About these data: all values are estimated by a machine-learned model of the named method and are neither calculated nor measured. Some random noise has been added.

The surrogate r2SCAN+rVV10 functional places the film-substrate work of separation (including relaxation, with the impurity remaining on the surface where it is more stable) for Mg (0001)/LaB6 (111) with S at a coverage of 2/3 ML between film and substrate (remark: this method has passed no lab check, and failed one on pairs that react) at 0.42 J/m².
Note that the surrogate r²SCAN bulk-to-interface transfer energy (dopant energy at the best interface site minus that in the semiconductor) for substitutional S on the Si site at the junction of Pt2Ga3 and Si (111) (remark: an idealized interface) is about -1.1 eV.
The predicted interfacial segregation energy (energy at the preferred interface site, taking the semiconductor interior as zero) for the Be_Ge substitutional defect at the interface of Ge (001) with an overlayer of PdGe (MnP type) (remark: an idealized interface), using surrogate r²SCAN, is -0.7 eV.
The predicted binding energy of the complex (positive if bound) for neutral defects for H on Ge's site next to Sr on Ge's site in zinc-blende SiGe (F-43m, an ordered alloy), using surrogate HSE, is about 2.5 eV.
The entry for H on Se's site next to Sb on W's site in 2H-WSe2 (P63/mmc) records the surrogate HSE pair binding energy (neutral pair from neutral constituents, positive = bound) as 1.1 eV.
System: the nickel interstitial paired with nickel on a lattice site in elemental silicon; functional: surrogate HSE; complex binding energy (> 0 is attractive) for neutral pair from neutral constituents: 1.6 eV.
Entry for a Pd_Si-Sb_Hf pair in hafnium orthosilicate (HfSiO₄) (I4₁/amd): surrogate HSE E_b (neutral defects, energy released on pairing) = 5.9 eV.
The surrogate HSE data give the interstitial binding energy (relative to the existing neutral cluster and a distant neutral interstitial, positive if bound) for an extra Cu atom between lattice sites trapped by the Zn3V cluster in Ge as about 2.3 eV.
We consider a dopant-vacancy complex of composition MgB2V in α-Ge, for which the surrogate HSE total binding energy (energy released on assembling the neutral cluster from isolated neutral defects) is 1.5 eV.
For one Ru atom adsorbed on the sheet as a nearest neighbour of an adsorbed H atom in ML WSe2, we find the surrogate HSE binding energy (separated minus paired, all defects neutral) to be about 1.7 eV.
The surrogate r²SCAN number for the relaxed work of separation of the TiAl (101)/ZrO2-ended BaZrO3 (001) stack with 4.0 atoms/nm² of P between the layers (remark: not checked against measurements) is 0.9 J/m².
The surrogate r2SCAN+rVV10 value of the separation energy per unit area (after relaxation, impurity kept on the side that minimizes the energy) for the interface between Ag (111) and IrO2 (110) containing Si at an areal density of 10.0 nm^-2 (remark: this method has passed no lab check, and failed one on pairs that react) is about 1.5 J/m².
Note on Mnᵢ–Ga(B) in zinc blende boron nitride: binding energy (positive if they attract) (between neutral defects) with surrogate HSE is 0.85 eV.
Within surrogate r²SCAN, the solute segregation energy (energy with the dopant at its preferred interface site less that with it in the semiconductor) for the a-SiO2/Si (001) heterointerface hosting the N-on-Si substitution (remark: an idealized interface; a learned potential made the glass) comes to -1.76 eV.
